Surrogate-model predictions

compound & system & method & remark & result \\
\hline
SiGe, ordered as zinc blende (the real alloy is random) & complex of Al occupying one Si site and an extra Ni atom between lattice sites at nearest-neighbour separation & ML-HSE06 & - & energy lowering upon pairing, Al_Si(-1) + Ni_i(+1) + h⁺ → Al_Si–Ni_i(+1) 0.55 eV \\
polar orthorhombic HfO2 & Al on the Hf sublattice and F at an interstitial site on neighbouring sites & ML-predicted HSE06 & - & complex binding energy with E_F at the host's own trapped hole's level 0.96 eV \\
zinc-blende BAs & extra Li atom between lattice sites adjacent to a single F interstitial & ML-predicted HSE06 & - & binding energy when E_F lies at the conduction band's bottom 0.95 eV \\
hexagonal La2O3 & nearest-neighbour pair of the W-on-La substitution and C substituting for O & ML-HSE06 & shallow levels aren't counted & transition level above valence band (+5/+3) 2.51 eV \\